1. trigonal RuPuSiP7 [P-3]: ML-HSE06 estimated band-gap energy 0.7 eV
2. orthorhombic Sc2ZnO4 [Pnma]: ML-DD-r²SCANH estimated band-gap energy 6.2 eV
3. rhombohedral B2SO6 [R-3]: ML-HSE06 estimated band-gap energy 8.5 eV
4. rhombohedral Ga2Tl4Hf5Te3Se12 [R-3m]: ML-HSE06 estimated band-gap energy 0.8 eV
5. hexagonal Al3YC3 [P-6m2]: ML-HSE06 estimated band-gap energy 0.6 eV
6. tetragonal WCa2Se5S6 [I-4m2]: ML-HSE06 estimated band-gap energy 1.8 eV
7. rhombohedral Pd2Se3 [R-3c]: ML-HSE06 estimated band-gap energy 0.0 eV
8. orthorhombic ordered Ta0.5Nb0.5Sb2O7F [Pna2_1]: ML-HSE06 estimated band-gap energy 3.4 eV